Properties predicted by machine learning for known or invented materials

rhombohedral NaRhSe2 (sodium rhodium selenide) (No. 166); ML-r²SCAN; Debye temperature from the mean phonon frequency: 312 K